At the ML-r2SCAN level, Ga2Ni2Mn2Sc (C2/m, no. 12) shows a resistivity times mean free path of 19.9 ×10⁻¹⁶ Ω m².